ScIn6SbSe12 [No. 5] was studied in ML-GW (G₀W₀@r²SCAN), where its predicted VBM–CBM gap equals 1.87 eV.

Ba3Zn2Sn4 [C2/m] was studied in ML-r²SCAN, where its formation enthalpy equals -0.65 eV/atom.

Within ML-r²SCAN, Sr2Ni5Ge4 [No. 69] is found to have a predicted VBM–CBM gap of 0.00 eV.

Within ML-r²SCAN+U, CuTiO3 [P63cm] is found to have an incompressibility of 179 GPa.